Neural-network predictions for known or invented materials (not calculations).

| compound | symmetry | system | theory | surface energy per unit area [J/m²] |
|---|---|---|---|---|
| FeO3 | P-6m2 | (20-21) surface | ML-DFT (r2SCAN) | 0.2 |
| tetragonal LaPt3Ga4(1 1 0) | P4/mmm, no. 123 | - | ML-DFT (r2SCAN) | 1.2 |
| tetragonal YZn4Ag2(2 1 0) | P42/mnm, no. 136 | - | ML-DFT (r2SCAN) | 1.2 |
| monoclinic TiVCl5(1 0 -2) | C2/c, no. 15 | - | ML-r2SCAN+U | 0.2 |